1. monoclinic O<sub>2</sub>Pt [P2<sub>1</sub>/c]: ML-r2SCAN+U phonon cutoff frequency 748 cm-1
2. cubic Cu<sub>6</sub>Se<sub>8</sub>SnW [F-43m]: ML-r2SCAN phonon cutoff frequency 275 cm-1
3. wurtzite-stannite Ag<sub>2</sub>HgSe<sub>4</sub>Sn: ML-r2SCAN phonon cutoff frequency 234 cm-1
4. trigonal As<sub>2</sub>Bi<sub>2</sub>Cu<sub>3</sub>K<sub>8</sub>Sc [P3m1]: ML-r2SCAN+rVV10 phonon cutoff frequency 288 cm-1
5. monoclinic Gd<sub>2</sub>GeO<sub>7</sub>Si [C2/c]: ML-r2SCAN phonon cutoff frequency 1031 cm-1
6. Na3ScBr6 [P21/c]: ML-r2SCAN phonon cutoff frequency 277 cm-1
7. monoclinic As<sub>2</sub>P<sub>2</sub>S<sub>3</sub>Se<sub>3</sub> [Cc]: ML-r2SCAN+rVV10 phonon cutoff frequency 561 cm-1
8. orthorhombic CrNi<sub>2</sub> [Immm]: ML-r2SCAN phonon cutoff frequency 307 cm-1
9. monoclinic S<sub>2</sub>Te [C2]: ML-r2SCAN+rVV10 phonon cutoff frequency 421 cm-1
10. hexagonal AsCaNa [P-62m]: ML-r2SCAN+rVV10 phonon cutoff frequency 256 cm-1
11. rhombohedral Ba<sub>2</sub>Cd<sub>4</sub>HgNa<sub>2</sub>O<sub>11</sub> [R-3m]: ML-r2SCAN phonon cutoff frequency 665 cm-1
12. monoclinic AlBaGaO<sub>4</sub> [C2]: ML-r2SCAN phonon cutoff frequency 899 cm-1